# Surrogate-model predictions for real and hypothetical materials (not simulated directly)

When GdMoO2 (P2/c) is calculated with ML-r2SCAN+U, the Poisson's coefficient ν is 0.333. When Cr2RhIr (P4/mmm) is calculated with ML-DFT-r2SCAN, the product of resistivity and mean free path is 6.7 ×10⁻¹⁶ Ω m².